Properties predicted by machine learning for possibly hypothetical materials (not calculations)

A $\mathrm{Ba_{i}}$ center in orthorhombic BaCaSi in Pnma was studied in ML-HSE06 (remark: further charges may be stable), where its (+/0) defect level above the top of the valence band equals 0.63 eV.

Within ML-HSE06, a vanadium-on-La substitution in trigonal La$_2$O$_2$Se in P$\bar{3}$m1 (remark: further charges may be stable) is found to have a (+/0) defect level above the top of the valence band of 1.43 eV.

Within ML-HSE06, a $\mathrm{H_{i}}$ center in orthorhombic GdVO$_4$ in Pbcn (remark: further charges may be stable) is found to have a (+/0) defect level above the top of the valence band of 2.99 eV.

Within ML-HSE06, a $\mathrm{Cl_{Se}}$ center in orthorhombic GeSe$_2$ in Fdd2 (remark: further charges may be stable) is found to have a (+/0) defect level above the top of the valence band of 1.46 eV.

Within ML-HSE06, a $\mathrm{Pm_{Zn}}$ center in orthorhombic Zn$_2$SiO$_4$ in Pnma (remark: further charges may be stable; 4f levels left out) is found to have a (+/0) defect level above the top of the valence band of 4.62 eV.

I on Se's site in Mg6Se5S in C2/m was studied in ML-r2SCAN with HSE06 band edges (remark: further charges may be stable), where its (+/0) defect level above the top of the valence band equals 2.81 eV.

Within ML-DD-RSH-CAM, interstitial H in Bi2Se2S in R3m (remark: further charges may be stable) is found to have a (+/0) defect level above the top of the valence band of 1.03 eV.

Within ML-r2SCAN with HSE06 band edges, a $\mathrm{Ho_{Zn}}$ center in rhombohedral Zn$_4$Se$_3$S in R3m (remark: further charges may be stable; 4f levels left out) is found to have a (+/0) defect level above the top of the valence band of 2.45 eV.

Al on Ga's site in MgGa2O4 in Imma was studied in ML-HSE06 (remark: further charges may be stable), where its (+/0) defect level above the top of the valence band equals 0.58 eV.

Within ML-HSE06, Sr on Cs's site in CsHgSnS3 in Pc (remark: further charges may be stable) is found to have a (+/0) defect level above the top of the valence band of 2.14 eV.

Within ML-HSE06, a $\mathrm{O_{Te}}$ center in rhombohedral Sb$_2$Te$_3$ in R$\bar{3}$m (remark: further charges may be stable) is found to have a (+/0) defect level above the top of the valence band of 0.01 eV.

A $\mathrm{Dy_{Ca}}$ center in monoclinic Ca$_2$BiF in P2$_1$/c was studied in ML-r2SCAN+rVV10 with HSE06 band edges (remark: further charges may be stable; 4f levels left out), where its (+/0) defect level above the top of the valence band equals 1.45 eV.

Within ML-r2SCAN+rVV10 with HSE06 band edges, a $\mathrm{Ge_{S}}$ center in orthorhombic Ca$_2$GeS$_4$ in Ama2 (remark: further charges may be stable) is found to have a (+/0) defect level above the top of the valence band of 1.87 eV.

A $\mathrm{V_{O}}$ center in rhombohedral Ca$_7$Zr(LaO$_3$)$_6$ in R$\bar{3}$ was studied in ML-DD-RSH-CAM (remark: further charges may be stable), where its (+/0) defect level above the top of the valence band equals 5.24 eV.

A $\mathrm{Sr_{Hg}}$ center in monoclinic HgZn$_2$Se$_3$ in Cc was studied in ML-HSE06 (remark: further charges may be stable), where its (+/0) defect level above the top of the valence band equals 0.01 eV.

H on S's site in C8H11N3O3S in P-1 was studied in ML-r2SCAN with HSE06 band edges (remark: further charges may be stable), where its (+/0) defect level above the top of the valence band equals 0.95 eV.

Within ML-r2SCAN with HSE06 band edges, a $\mathrm{Te_{O}}$ center in monoclinic Sr$_2$In$_2$O$_5$ in C2/m (remark: further charges may be stable) is found to have a (+/0) defect level above the top of the valence band of 1.22 eV.

Within ML-HSE06, Cl on O's site in BaBi2O4 in C2/m (remark: further charges may be stable) is found to have a (+/0) defect level above the top of the valence band of 3.40 eV.

Within ML-HSE06, a $\mathrm{V_{O}}$ center in monoclinic BaGe$_4$TeAs$_4$O$_{12}$ in P2$_1$ (remark: further charges may be stable) is found to have a (+/0) defect level above the top of the valence band of 0.96 eV.

A $\mathrm{C_{Sb}}$ center in hexagonal K$_6$Na$_3$GaSb$_4$ in P6$_3$/mmc was studied in ML-DD-RSH-CAM (remark: further charges may be stable), where its (+/0) defect level above the top of the valence band equals 0.96 eV.

Within ML-DD-RSH-CAM, a $\mathrm{Zr_{Sc}}$ center in orthorhombic Sr$_2$ScGaS$_5$ in Cmc2$_1$ (remark: further charges may be stable) is found to have a (+/0) defect level above the top of the valence band of 2.76 eV.

Within ML-r2SCAN with HSE06 band edges, K on Ba's site in Ba2InSbSe5 in Cmc21 (remark: further charges may be stable) is found to have a (+/0) defect level above the top of the valence band of 0.04 eV.

A $\mathrm{N_{F}}$ center in tetragonal ThNF in P4/nmm was studied in ML-r2SCAN+rVV10 with HSE06 band edges (remark: further charges may be stable), where its (+/0) defect level above the top of the valence band equals 0.77 eV.

A $\mathrm{Te_{As}}$ center in orthorhombic Sr$_3$As$_4$ in Fdd2 was studied in ML-r2SCAN+rVV10 with HSE06 band edges (remark: further charges may be stable), where its (+/0) defect level above the top of the valence band equals 0.55 eV.

A $\mathrm{Ge_{Al}}$ center in tetragonal AgMg$_2$AlTe$_4$ in I$\bar{4}$2m was studied in ML-r2SCAN+rVV10 with HSE06 band edges (remark: further charges may be stable), where its (+/0) defect level above the top of the valence band equals 1.29 eV.

Within ML-HSE06, a $\mathrm{Zr_{Y}}$ center in orthorhombic BaYAgSe$_3$ in Cmcm (remark: further charges may be stable) is found to have a (+/0) defect level above the top of the valence band of 1.55 eV.

Within ML-HSE06, N on O's site in Bi4Ge3O12 in I-43d (remark: further charges may be stable) is found to have a (+/0) defect level above the top of the valence band of 0.78 eV.

Within ML-r2SCAN+rVV10 with HSE06 band edges, a $\mathrm{Mn_{Mg}}$ center in tetragonal MgZnSe$_2$ in I$\bar{4}$2d (remark: further charges may be stable) is found to have a (+/0) defect level above the top of the valence band of 0.17 eV.

A $\mathrm{V_{K}}$ center in monoclinic K$_2$PbThS$_4$ in P2/m was studied in ML-r2SCAN+rVV10 with HSE06 band edges (remark: further charges may be stable), where its (+/0) defect level above the top of the valence band equals 0.15 eV.

A $\mathrm{Ga_{i}}$ center in cubic AlGa$_3$P$_4$ in P$\bar{4}$3m was studied in ML-HSE06 (remark: further charges may be stable), where its (+/0) defect level above the top of the valence band equals 2.26 eV.

Within ML-r2SCAN+rVV10 with HSE06 band edges, a $\mathrm{H_{i}}$ center in monoclinic Ag$_2$In$_2$TeS$_3$ in C2 (remark: further charges may be stable) is found to have a (+/0) defect level above the top of the valence band of 1.28 eV.

A $\mathrm{Vac_{V}}$ center in rhombohedral Ag$_3$VSe$_3$S in R3m was studied in ML-HSE06 (remark: further charges may be stable), where its (+/0) defect level above the top of the valence band equals 0.25 eV.